Output of a DFT surrogate for real and hypothetical materials (not calculations)

ML-HSE06 + SOC gives the GaSb/In<sub>0.625</sub>Al<sub>0.3125</sub>Ga<sub>0.0625</sub>As heterojunction on a (001) GaSb substrate (remark: this method failed a lab check) an electron barrier from the first layer into the second of -0.53 eV. ML-HSE06 + SOC gives the GaSb/Ga<sub>0.875</sub>In<sub>0.125</sub>Sb heterojunction on a (001) InP substrate (remark: this method failed a lab check) a hole barrier from the first layer into the second of -0.05 eV. ML-r2SCAN+rVV10 predicts that triclinic NaSrAs<sub>3</sub>O<sub>9</sub> [#2] has a mean electron mass of 0.55 electron masses. ML-r²SCAN gives amorphous Mo86Ti14 (remark: a learned potential made the glass) a density of 9.18 g/cm³. ML-RPBE predicts that a cubic Ba<sub>2</sub>YMg<sub>6</sub>Ru<sub>3</sub>O<sub>16</sub>(1 0 0) slab [#225] has an adsorption energy of CO by RPBE of -1.01 eV. ML-r2SCAN+rVV10 with HSE06 band edges gives Pt<sub>3</sub>Sn(111)/Sr-terminated SrHfO<sub>3</sub>(101) an electron barrier of 2.94 eV. ML-r2SCAN with HSE06's shift predicts that amorphous Zn52Zr48 oxide (remark: a learned potential made the glass; this method failed a lab check) has an estimated Tauc gap of 4.51 eV. ML-r²SCAN predicts that a triclinic Na<sub>2</sub>Re<sub>3</sub>SnGeS<sub>9</sub>(0 1 -2) slab [#1] has an ionization potential of 4.82 eV.